Approximate values: calculated results with some random noise added.

Evaluating the (-2/-1) defect level above the top of the valence band for the complex formed by Si replacing As and Mg replacing Ga (Si_As–Mg_Ga) in zinc-blende gallium monoarsenide (F-43m, #216) with approximate hybrid DFT (HSE06) gives 0.39 eV.
Based on approximate hybrid DFT (HSE06), the (-6/-5) defect level above the top of the valence band for the complex formed by H in an interstitial position and Ta replacing Hf (H_i–Ta_Hf) in HfO2 (hafnium(IV) oxide) (Pca21, #29) (remark: some electrons of Ta_Hf–H_i(-5) may be the host's own; some electrons of Ta_Hf–H_i(-6) may be the host's own; Ta_Hf–H_i(-6) may not be converged) is estimated at 6.15 eV.
Result for the complex formed by Ta replacing Mo and C replacing S (Ta_Mo–C_S) in molybdenite (moly disulfide) (P63/mmc, #194), approximate DFT (r2SCAN) level, (-2/-1) defect level above the top of the valence band: about 1.32 eV.
Result for C on O's site next to Ca on Al's site in alpha-Al2O3 (R-3c) (remark: C_O–Ca_Al(+5) may not be converged; the host may rearrange around C_O–Ca_Al(+3)), approximate DFT (r2SCAN) level, (+3/+5) defect level above the top of the valence band: about 0.76 eV.
Within the approximate hybrid DFT (HSE06) approximation, the (0/+1) defect level above the top of the valence band for the complex formed by F in an interstitial position and O replacing C (F_i–O_C) in 4H-carborundum (P63mc, #186) takes the value 3.11 eV.
The entry for interstitial N next to interstitial N in 4H-SiC (P63mc) (remark: the host may rearrange around N_i–N_i(+2)) records the approximate DFT (r2SCAN) (0/+2) defect level above the top of the valence band as 1.13 eV.
Our approximate DFT (r2SCAN) estimate of the (0/+1) defect level above the top of the valence band for Ti on Hf's site next to interstitial O in monoclinic HfO2 (P21/c) is 0.19 eV.
What does approximate PBE0 give for the (-4/-2) defect level above the top of the valence band of the complex formed by Ta replacing Hf and Si replacing Hf (Ta_Hf–Si_Hf) in ordered Hf0.5Zr0.5O2 (Pc, #7, long-range-ordered alloy) (remark: some electrons of Si_Hf–Ta_Hf(-2) may be the host's own; some electrons of Si_Hf–Ta_Hf(-4) may be the host's own; Si_Hf–Ta_Hf(-4) may not be converged)? about 5.7 eV.
The value we adopt for the approximate hybrid DFT (HSE06) acceptor ionization energy (-1/0) of the complex formed by Y replacing Al and Ca replacing Al (Y_Al–Ca_Al) in wurtzite aluminium nitride (P63mc, #186) is 1.2 eV.
System: Hf on Si's site next to a vacancy of N in β-Si3N4 (P63/m); functional: approximate DFT (r2SCAN); acceptor ionization energy (-1/0): 2.66 eV.
For Ga on Ge's site next to a vacancy of Ge in diamond-cubic Ge (Fd-3m), the acceptor ionization energy (-1/0) expected from approximate hybrid DFT (HSE06) is -0.53 eV.
For the complex formed by Mg replacing Si and C replacing N (Mg_Si–C_N) in β-trisilicon tetranitride (P63/m, #176) (remark: C_N–Mg_Si can rearrange into a lower defect), the acceptor ionization energy (-1/0) expected from approximate hybrid DFT (HSE06) is about 1.22 eV.
For the complex formed by N replacing O and F replacing O (N_O–F_O) in periclase (magnesium monoxide) (remark: F_O–N_O(+4) may not be converged), approximate DFT (r2SCAN) gives the (+2/+4) defect level above the top of the valence band as about -0.86 eV.
The short answer is that the approximate DFT (r2SCAN) acceptor ionization energy (-1/0) for the complex formed by Mn replacing Ga and Al replacing Ga (Mn_Ga–Al_Ga) in alpha-gallium mononitride is about 1.5 eV.
